Estimated by a model fitted to DFT

{"compound": "P63/mmc Zr2InN(0001) on Fd-3m LaRh2(100)", "method": "surrogate r2SCAN+rVV10", "work of separation W_sep [J/m^2]": 3.78}
{"compound": "film of Ta₃S₂ (010) [Aem2] on SrMg₂Bi₂ (10-11) [P-3m1]", "method": "surrogate r2SCAN+rVV10", "remark": "this method failed a lab check: work of separation", "work of separation W_sep [J/m^2]": 0.56}
{"compound": "film of BaMoO₃ (110) [Pm-3m] on MoP (0001) [P-6m2]", "method": "surrogate r2SCAN+rVV10", "work of separation W_sep [J/m^2]": 2.47}
{"compound": "film of LaGaO₃ (100) [Pnma] on MoS₂ (0001) [P6₃/mmc]", "method": "surrogate r2SCAN+rVV10", "work of separation W_sep [J/m^2]": 0.42}
{"compound": "film of MnGa (001) [P4/mmm] on AgScSe₂ (10-12) [P-3m1]", "method": "surrogate r2SCAN+rVV10", "remark": "this method failed a lab check: work of separation", "work of separation W_sep [J/m^2]": 1.82}
{"compound": "Ibam Ti6Ge5(010) on Cmcm TiSi2(021)", "method": "surrogate r2SCAN+rVV10", "work of separation W_sep [J/m^2]": 3.09}
{"compound": "film of LaCuOS (102) [P4/nmm] on GaAs (100) [F-43m]", "method": "surrogate r2SCAN+rVV10", "work of separation W_sep [J/m^2]": 0.98}
{"compound": "film of NiB (111) [Cmcm] on TaNi₃ (010) [Pmmn]", "method": "surrogate r2SCAN+rVV10", "work of separation W_sep [J/m^2]": 4.51}
{"compound": "Pd (111) on top of Nb-terminated aluminium diboride-type NbB₂ (0001)", "method": "surrogate r2SCAN+rVV10", "remark": "this method has passed no lab check, and failed one on pairs that react", "work of separation W_sep [J/m^2]": 5.56}
{"compound": "film of MgAu (110) [Pm-3m] on SiS₂ (110) [Ibam]", "method": "surrogate r2SCAN+rVV10", "remark": "this method failed a lab check: work of separation", "work of separation W_sep [J/m^2]": 0.28}
{"compound": "film of Xe (111) [Fm-3m] on Cu₂CdSiS₄ (010) [Pmn2₁]", "method": "surrogate r2SCAN+rVV10", "work of separation W_sep [J/m^2]": 0.21}
{"compound": "Pt (111) on top of fluorite-type BaF₂ (111)", "method": "surrogate r2SCAN+rVV10", "remark": "this method failed a lab check: a work of adhesion's change between two substrates", "work of separation W_sep [J/m^2]": 0.63}
{"compound": "film of Bi₂Ru₂O₇ (111) [Fd-3m] on Zr₂Se (010) [Pnnm]", "method": "surrogate r2SCAN+rVV10", "work of separation W_sep [J/m^2]": 3.62}
{"compound": "film of CsHgF₃ (100) [Pm-3m] on Lu₂O₃ (100) [Ia-3]", "method": "surrogate r2SCAN+rVV10", "work of separation W_sep [J/m^2]": 2.28}
{"compound": "film of Li (110) [Im-3m] on Fe₃C (110) [Pnma]", "method": "surrogate r2SCAN+rVV10", "work of separation W_sep [J/m^2]": 2.03}
{"compound": "film of Ga₂AsP (112) [P-4m2] [zincblende (110)] on KH (110) [Fm-3m]", "method": "surrogate r2SCAN+rVV10", "work of separation W_sep [J/m^2]": 1.26}
{"compound": "film of CoSi₂ (110) [Fm-3m] on LaZn (111) [Pm-3m]", "method": "surrogate r2SCAN+rVV10", "work of separation W_sep [J/m^2]": 2.72}
{"compound": "I-42d CdGeAs2(110) on I41/amd ThCl4(101)", "method": "surrogate r2SCAN+rVV10", "work of separation W_sep [J/m^2]": 0.34}
{"compound": "film of CoSi (100) [P2₁3] on RuSe₂ (100) [Pa-3]", "method": "surrogate r2SCAN+rVV10", "remark": "this method failed a lab check: work of separation", "work of separation W_sep [J/m^2]": 2.34}
{"compound": "film of Zr₅Ge₃ (10-10) [P6₃/mcm] on SiSe₂ (010) [Ibam]", "method": "surrogate r2SCAN+rVV10", "remark": "this method failed a lab check: work of separation", "work of separation W_sep [J/m^2]": 2.16}
{"compound": "Fm-3m Co(100) on P-1 Bi4O7(010)", "method": "surrogate r2SCAN+rVV10", "remark": "this method failed a lab check: work of separation", "work of separation W_sep [J/m^2]": 1.24}
{"compound": "film of Tm (10-10) [P6₃/mmc] on MgB₉N (10-11) [R-3m]", "method": "surrogate r2SCAN+rVV10", "remark": "this method failed a lab check: work of separation", "work of separation W_sep [J/m^2]": 3.87}
{"compound": "film of Cu (100) [Fm-3m] on ZrSi₂ (001) [Cmcm]", "method": "surrogate r2SCAN+rVV10", "work of separation W_sep [J/m^2]": 2.9}
{"compound": "film of Pr (0001) [P6₃/mmc] on Ti₃AlN (111) [Pm-3m]", "method": "surrogate r2SCAN+rVV10", "work of separation W_sep [J/m^2]": 2.64}